Estimated by a model fitted to DFT

Within estimated r²SCAN+rVV10, scandium dodecaboride (110) on a Cu6Sn5(001) substrate is found to have an ideal work of separation (W_sep) of 2.42 J/m2.
Im-3m K(110) on Pm-3m Ni3Si(110) was studied in estimated r²SCAN+rVV10, where its ideal work of separation (W_sep) equals 1.24 J/m2.
Pmmn Cu3Sn(001) on Cmc21 BaMgF4(010) was studied in estimated r²SCAN+rVV10 (remark: this method failed a lab check: work of separation), where its ideal work of separation (W_sep) equals 0.31 J/m2.
SrPd5(10-10) on a hafnium germanate (001) substrate was studied in estimated r²SCAN+rVV10 (remark: this method failed a lab check: work of separation), where its ideal work of separation (W_sep) equals 1.29 J/m2.
Within estimated r²SCAN+rVV10, tetragonal molybdenum dioxide (100) on an iridium(100) substrate is found to have an ideal work of separation (W_sep) of 2.72 J/m2.
Within estimated r²SCAN+rVV10, AlTi4N3(0001) on a RbPrSe2(10-11) substrate (remark: this method failed a lab check: work of separation) is found to have an ideal work of separation (W_sep) of 1.29 J/m2.
RbLaS2(0001) on a hexagonal molybdenum disulfide (0001) substrate was studied in estimated r²SCAN+rVV10, where its ideal work of separation (W_sep) equals 0.25 J/m2.
Fm-3m TaN(100) on F-43m InAs(100) was studied in estimated r²SCAN+rVV10 (remark: this method failed a lab check: work of separation), where its ideal work of separation (W_sep) equals 1.44 J/m2.